ML estimates for known or invented materials

formula; space group; functional; formation energy per atom [eV atom⁻¹]
Ga6Al4O15; Fdd2; ML-r2SCANh; -2.6
Cu4Ni9Bi5Te16; P-31m; ML-r2SCAN+rVV10; -0.2